- barium copper indium sulfide Ba2CuInS4 in #4, (11-1) surface plane, from the bulk band edges: ML-r2SCAN+rVV10 E_vac − E_VBM 4.34 eV
- As2 Ba1 O8 Si1(11-2) surface in #12, from the bulk band edges: ML-r²SCAN E_vac − E_VBM 8.14 eV
- bismuth cobalt palladium oxide Bi2CoPdO5 in #10, (001) surface plane, from the bulk band edges: ML-HSE06 E_vac − E_VBM 4.89 eV
- Bi12 Ge1 O20(110) surface in #197, from the bulk band edges: ML-r²SCAN E_vac − E_VBM 5.68 eV
- nickel monosulfide(10-11) surface in #194, from the bulk band edges: ML-r²SCAN E_vac − E_VBM 5.66 eV
- Ge3 N6 Y2(111) surface in #12, from the bulk band edges: ML-HSE06 E_vac − E_VBM 5.44 eV
- Al2 Rb2 S1 Te3(510) surface in #5, from the bulk band edges: ML-r2SCAN+rVV10 E_vac − E_VBM 5.23 eV
- C6H9NO7S(01-1) surface in #2, from the bulk band edges: ML-HSE06 E_vac − E_VBM 7.06 eV
- Mg7MnZn3TeO15 in P21212, (100) surface, from the bulk band edges: ML-HSE06 E_vac − E_VBM 6.35 eV
- calcium molybdenum oxide(001) surface in #2, from the bulk band edges: ML-r²SCAN E_vac − E_VBM 8.07 eV
- SrAl2O4 in P21/m, (010) surface, from the bulk band edges: ML-r²SCAN E_vac − E_VBM 5.26 eV
- cadmium zinc telluride CdZn2Te3 in #9, (010) surface plane, from the bulk band edges: ML-r2SCAN+rVV10 E_vac − E_VBM 5.40 eV